Estimates, from a fitted model

# ML-estimated shear modulus [GPa]; ML-estimated thermal conductivity [W/(cm K)]; ML-estimated formation enthalpy [eV/atom]; ML-estimated Debye temperature [K]
K2Be2GeWO8 = 35.3 0.0236 -2.47 397
Ho0.9Sm0.1 = 24.5 0.076 -0.06 176
TaPrSi3 = 85 0.098 -0.67 406
FeB2O4 = 87 0.081 -2.39 757
CdH2 = 14.5 0.0370 0.17 243
CrFeIr = 126 0.185 -0.12 412
Ta2CS (space group P63/mmc, hexagonal) = 101 0.253 -0.89 369
Ti6IGeO4 = 65 0.0276 -2.08 424
Tl3Ti = 19.1 0.154 0.02 143
Ho2Ti2Fe6Ge5C3 = 77 0.0446 -0.50 408
Sc0.97Re0.03 = 30.3 0.117 -0.13 339
Ba3Rb2P2Se6S3 = 11.2 0.0072 -1.44 171
Fe3.02Co0.06As1.92Ir0.05Pt0.95 = 47.6 0.0311 -0.22 277
Ni19Si12 = 74 0.201 -0.49 465
Cu0.74Fe0.18Mg0.08Al0.398Ga1.592O4 = 77 0.0477 -2.11 550
BaHo2Al2O7 (space group I4/mmm) = 101 0.0342 -3.66 527
Bi2VTaS8 = 21.0 0.0104 -0.66 209
Co3Se = 45.1 0.0394 -0.09 321
C5.76N0.24H6 = 4.82 0.0462 0.05 296